Estimates, from a fitted model

Table. ML-estimated fundamental gap [electron volts].
CsScSe2 is 2.4
Al0.3Ga0.7P is 2.4
Na2Li2SiS4 is 4.1
Sb2Te0.1S2.9 is 1.6
Sc2PtO4 is 2.1
I41/acd HoPSe4 is 2.0
RbMnAsS4 is 2.0
P63mc K6ZnSe4 is 2.8
K2O5 is 2.0
Rb0.1Cs0.9Li3Se2 is 3.4
Cd12Ge17B8Se3.48O54.52 is 3.8
AsPNi is 0.52
LaBe3P3 is 0.45
Sn0.98Zn0.02O2 is 3.8
Al0.8Ga0.2As0.56Sb0.44 is 1.5
ErIn3Te6 is 0.78
Ba0.96Sr0.04SnO3 is 3.3
CuIn0.7Al0.3Se2 is 1.3
Pb0.7Sr0.3Se is 1.1
V4NiO11 is 1.6
Ag2B3PO8 is 3.9
Zn1.07Co1.93O4 is 2.0
Al0.02In0.98P is 1.4
Ama2 LiGaSiS4 is 3.9
I4/mmm Sm2CuS4 is 1.6
Mo0.71Ru0.29S2 is 1.1
In6SiTe10 is 1.0
Cs1.7Rb0.3NbAgS4 is 2.6
Gd2NiO4 is 3.5
Cs2WO0.8Cl5.2 is 1.2
Nb3S2BrO11 is 3.0